# Properties predicted by machine learning for known or invented materials (not calculations)

[ML-r2SCAN with HSE06 band edges] Ni2In3 on Ga2AsSb(110) (remark: this method failed a lab check): electron barrier = 0.19 eV
[ML-r2SCAN with HSE06 band edges] Zn–AlGaSb2(001) interface (remark: this method failed a lab check): electron barrier = 0.56 eV
[ML-r2SCAN with HSE06 band edges] ScAl3–Si(111) interface, with segregated In (remark: this method failed a lab check): electron barrier = 0.46 eV
[ML-r2SCAN with HSE06 band edges] Hf–GaN(10-10) interface (remark: this method failed a lab check): electron barrier = 0.67 eV
[ML-r2SCAN with HSE06 band edges] V–3C-SiC(100) interface (remark: this method failed a lab check): electron barrier = 0.20 eV
[ML-r2SCAN with HSE06 band edges] Nb2Se3–4H-SiC(0001) interface (remark: this method failed a lab check): electron barrier = 0.61 eV
[ML-r2SCAN with HSE06 band edges] TaV2–GaSb(110) interface (remark: this method failed a lab check): electron barrier = 0.30 eV
[ML-r2SCAN with HSE06 band edges] PtSb–3C-SiC(110) interface (remark: this method failed a lab check): electron barrier = 0.69 eV